Neural-network predictions for materials that may not exist (not simulated directly):

Calculations on Sr₂PdO₈H₈ (P2/m) with ML-r2SCAN yield an elastic constant (C33) of 104 GPa.
Calculations on CaBiO3 (C2/m) with ML-r2SCAN yield an elastic constant (C33) of 186 GPa.
With ML-r²SCAN+rVV10, we obtain for N₈S₉ (R-3m) an elastic constant (C33) of 27 GPa.
With ML-r2SCAN, we obtain for BaPt (Pnma) an elastic constant (C33) of 73 GPa.